| Compound | Symmetry | Theory | Result |
|---|---|---|---|
| YMn2Ag2 | I4/mmm | ML-r2SCAN, quasi-harmonic to first order | r2SCAN-calculated average linear thermal expansivity at T = 300 K 15.0 ×10⁻⁶ K⁻¹ |
| VCrAlNi intermetallic | F-43m | ML-r2SCAN, quasi-harmonic to first order | r2SCAN-calculated average linear thermal expansivity at T = 300 K 9.4 ×10⁻⁶ K⁻¹ |
| TiTe (titanium monotelluride) | P-6m2 | ML-r²SCAN | average linear thermal expansivity at T = 300 K 10.9 ×10⁻⁶ K⁻¹ |
| Cu3Ag2Zn intermetallic | Pc | ML-r2SCAN, quasi-harmonic to first order | r2SCAN-calculated average linear thermal expansivity at T = 300 K 18.9 ×10⁻⁶ K⁻¹ |
| titanium chromium molybdenum nitride Ti11Cr2MoN12 | P-6m2 | ML-r²SCAN | average linear thermal expansivity at T = 300 K 7.0 ×10⁻⁶ K⁻¹ |
| magnesium lanthanum zinc oxide MgLa2ZnO5 | I4/mcm | ML-r2SCAN, quasi-harmonic to first order | r2SCAN-calculated average linear thermal expansivity at T = 300 K 12.5 ×10⁻⁶ K⁻¹ |
| Ta2Zn4In3Rh3O18 | P-1 | ML-r2SCAN, quasi-harmonic to first order | r2SCAN-calculated average linear thermal expansivity at T = 300 K 5.2 ×10⁻⁶ K⁻¹ |
| actinium selenide Ac3Se4 | I-43d | ML-r2SCAN, quasi-harmonic to first order | r2SCAN-calculated average linear thermal expansivity at T = 300 K 17.7 ×10⁻⁶ K⁻¹ |
| Be2GeO4 | I-42d | ML-r2SCAN, quasi-harmonic to first order | r2SCAN-calculated average linear thermal expansivity at T = 300 K 3.9 ×10⁻⁶ K⁻¹ |
| SrHf4ZrNb2Au8 | P-31m | ML-r2SCAN, quasi-harmonic to first order | r2SCAN-calculated average linear thermal expansivity at T = 300 K 10.4 ×10⁻⁶ K⁻¹ |
| TaZn2Fe2 | P63/mmc | ML-r2SCAN+rVV10, quasi-harmonic to first order | r2SCAN-calculated average linear thermal expansivity at T = 300 K 10.8 ×10⁻⁶ K⁻¹ |
| Sc2(SO4)3 (scandium sulfate) | R-3 | ML-r2SCAN+U | average linear thermal expansivity at T = 300 K 8.5 ×10⁻⁶ K⁻¹ |
| actinium titanium iron silicide Ac12TiFe2Si10 | R-3m | ML-r2SCAN, quasi-harmonic to first order | r2SCAN-calculated average linear thermal expansivity at T = 300 K 10.4 ×10⁻⁶ K⁻¹ |
| NaSbTi2O6 | R3 | ML-r2SCAN, quasi-harmonic to first order | r2SCAN-calculated average linear thermal expansivity at T = 300 K 9.3 ×10⁻⁶ K⁻¹ |
| Ba2Al6Si15Pt9Au5 | Pmmm | ML-r²SCAN | average linear thermal expansivity at T = 300 K 8.6 ×10⁻⁶ K⁻¹ |
| Ba24Zr3RuO31Se | P4mm | ML-r2SCAN, quasi-harmonic to first order | r2SCAN-calculated average linear thermal expansivity at T = 300 K 12.1 ×10⁻⁶ K⁻¹ |